Estimates, from a fitted model

# ML-estimated average atomic volume [Å³]; ML-estimated heat of formation [eV/atom]; ML-estimated melting point [K]; ML-estimated bulk modulus [GPa]
Sr2PrFO3 = 16.75 -3.52 2100 90
AsTaCl8 = 27.8 -1.13 420 10
ScSb2Se4F = 24.0 -1.13 1000 38
La0.78Y0.22TaO2N (Imma, no. 74) = 13.39 -2.78 2200 170
Rb2TiGe6O15 = 14.05 -2.16 1400 90
ErMo3P7 = 15.70 -0.71 1800 170
Sm2Mn3Au9P7 = 17.84 -0.47 1200 110
NbGe4O8 = 14.26 -1.93 1100 41
CoSnPt = 15.55 -0.32 1300 180
HfMn3Bi4 = 24.2 -0.17 1100 47
FeHC = 7.78 0.10 980 110
C7H11ClF2O2S = 10.25 -0.46 340 12
Li4Sc2P3O12 = 10.94 -3.02 1600 90
ScSF = 17.34 -3.09 1800 78
Cs4Na2CuSi2O8 = 18.03 -2.26 1200 44
Tl3AsO3 = 20.4 -1.00 680 26